Machine-learning estimates for possibly hypothetical materials (not simulated directly).

crystal & symmetry & system & functional & surface energy [J/m^2] \\
\hline
Pd3Se & I4/mmm & (001) surface & ML-r²SCAN & 0.32 \\
TaZrTc2 & Fm-3m & (331) surface & ML-r²SCAN+rVV10 & 3.25 \\